Estimates, from a fitted model

# ML-estimated maximum zone-centre phonon frequency [cm⁻¹]; ML-estimated coefficient of linear thermal expansion [10⁻⁶/K]; ML-estimated volume per atom [Å³]
YbAgF4 | 460 14.8 13.47
Ti4InO3 | 530 11.3 12.47
GdNi3C | 550 9.6 12.70
S2Bi2Se | 240 14.4 26.5
TiCrTe2I12Cl3 | 310 28.1 38.6
Rb2Sm9Zn3In3O22 | 660 10.2 14.31
Sm5Al2Bi6 | 230 12.4 30.4
InP0.37Sb0.63 | 300 5.2 30.7
Li3LuSi2O7 | 1000 9.1 11.05
Na4CdAs2 | 270 26.6 27.7
K2CF6 | 1100 39.4 14.66
Ta2Ni4O9 | 810 9.1 10.49
NaSrB5O9 | 1500 16.5 11.26
F-43m ZrZnSb | 240 11.9 20.6
Co1.5Mn1.5Si2Te6 | 440 13.0 25.6
P0.4V0.6O0.88 | 700 11.6 11.20